Approximate values from a learned model for known or invented materials (not simulated directly)

crystal & space group & case & functional & remark & result \\
\hline
Ba3SF3 & R-3 & - & ML-r2SCAN+rVV10 & without LO-TO splitting & highest-frequency Γ mode without LO–TO splitting 260 1/cm \\
AlSiP & P3m1 & C$_{P}$ center, in the growth that favours it most & ML-r2SCAN with HSE06 band edges & further charges may be stable & energy of defect formation with the Fermi level at the gap centre 1.07 eV \\
LaRh(010)/ScAlO$_{3}$(110) Schottky contact & - & - & ML-r2SCAN+rVV10 with HSE06 band edges & this method failed a lab check & Schottky barrier height for electrons 2.30 eV \\
Cs2Mn3O7 & P-1 & - & ML-r2SCAN meta-GGA & - & bulk modulus B$_{0}$ 58 GPa \\
Cs$_{8}$Hf$_{3}$TiO$_{12}$ (cesium hafnium titanium oxide) & I$\bar{4}$ & - & ML-r2SCAN+rVV10 & - & effective mass of electrons 0.54 m_0 \\
In$_{0.3125}$Al$_{0.6875}$As$_{0.6875}$P$_{0.1875}$Sb$_{0.125}$/In$_{0.9375}$Al$_{0.0625}$As heterostructure on InP(001) & - & - & ML-HSE06 + spin-orbit coupling & this method failed a lab check & valence band offset E$_{v}$(In$_{0.3125}$Al$_{0.6875}$As$_{0.6875}$P$_{0.1875}$Sb$_{0.125}$) − E$_{v}$(In$_{0.9375}$Al$_{0.0625}$As) -0.27 eV \\
ML Bi$_{2}$Se$_{3}$ supported on IrTe$_{2}$ & - & - & ML-r2SCAN+rVV10 with HSE06 band edges & this method failed a lab check & Schottky barrier height for electrons -0.40 eV \\
AgAlY$_{2}$Ca$_{2}$F$_{15}$ & Cmm2 & - & ML-r2SCAN meta-GGA & - & effective mass of holes 10.0 m_0 \\
PbRh$_{4}$Ag$_{7}$Cd$_{3}$Na$_{6}$ & C2/m & - & ML-r2SCAN meta-GGA & - & Drude plasma energy ħΩ_p 3.52 eV \\
MnNi$_{3}$ intermetallic & I4/mmm & (100)-oriented surface & ML-r2SCAN meta-GGA & - & ΔE_CO* (r2SCAN) -2.04 eV \\
Pt host with Li solute at T = 600 K & - & - & ML-r2SCAN meta-GGA & - & intergranular segregation free energy 0.02 eV \\
TiSb/ZnO(000$\bar{1}$) stack & - & - & ML-r2SCAN with HSE06 band edges & this method failed a lab check & Schottky barrier height for electrons -0.08 eV \\